According to ML-r2SCAN+rVV10, MgInAlS₄ (Imma) (calculated at 300 K) has a specific-heat-weighted anharmonic phonon linewidth in percent of frequency of 1.79. At the ML-r2SCAN+U level, CuPdO₂ (R3̄m) (calculated at 300 K) shows a specific-heat-weighted anharmonic phonon linewidth in percent of frequency of 0.59. At the ML-r2SCAN+rVV10 level, Sr2CaSe3 (P-3m1) (at 300 K) shows a specific-heat-weighted anharmonic phonon linewidth in percent of frequency of 0.73. According to ML-DFT-r2SCAN, CeNiBi (F4̄3m) (calculated at 300 K) has a specific-heat-weighted anharmonic phonon linewidth in percent of frequency of 1.18. According to ML-r2SCAN+U, ZnZrTeO₆ (P3̄1c) (calculated at 300 K) has a specific-heat-weighted anharmonic phonon linewidth in percent of frequency of 3.92. At the ML-r2SCAN+rVV10 level, AlGa₃HgSe₇ (Cm) (calculated at 300 K) shows a specific-heat-weighted anharmonic phonon linewidth in percent of frequency of 2.26. According to ML-DFT-r2SCAN, Ca₂Al₂GeO₇ (P2₁) (calculated at 300 K) has a specific-heat-weighted anharmonic phonon linewidth in percent of frequency of 5.04. According to ML-DFT-r2SCAN, Cu2MnSiS4 (I-42m) (at 300 K) has a specific-heat-weighted anharmonic phonon linewidth in percent of frequency of 2.69.